formula, symmetry, theory, K [GPa]
Sb2TeSe4, "I4/m, tetragonal", ML-r²SCAN+rVV10, 19
intermetallic BaIn3Sn2, "C2/m, monoclinic", ML-r2SCAN, 37
Mg4SnSe5, Ibam, ML-r²SCAN+rVV10, 62
ZrTa5C2, C2, ML-r2SCAN, 225
intermetallic Y2Co2In, "Cmmm, orthorhombic", ML-r2SCAN, 75
Zr4NiSi (zirconium nickel silicide), "P4/mcc, tetragonal", ML-r2SCAN, 126
TePdP2O7, "C2, monoclinic", ML-r²SCAN+U, 60
Ag2BeSiS4, "Pmn21, orthorhombic", ML-r2SCAN, 70